Machine-learning estimates for real and hypothetical materials (not calculations).

BaZr(VO4)2 in C2/m by ML-r2SCAN meta-GGA → total infrared intensity 14533 km/mol
Lu4ON3 in Pm-3m by ML-r2SCAN meta-GGA → interband ε2 (1.5 eV) 0.63
TiN2Br2 in C2/m by ML-r²SCAN+rVV10 → electron density of states mass 7.8 m_e
Ba2LaSnN in P4/mmm by ML-r²SCAN+rVV10 → hydrostatic bulk modulus 49 GPa